{"formula": "O32Sb12Ta3V", "sg": "P1, triclinic", "xc": "ML-r²SCAN", "electronic contribution to the dielectric constant from r2SCAN": 5.3}
{"formula": "copper gallium diselenide (CuGaSe2)", "sg": "I-42d, tetragonal", "case": "substitutional S impurity at the Se site (SSe), in the growth that favours it most", "xc": "ML-r²SCAN with HSE06 band edges", "remark": "further charges may be stable", "defect formation energy E^f for a mid-gap Fermi level [eV]": 0.1}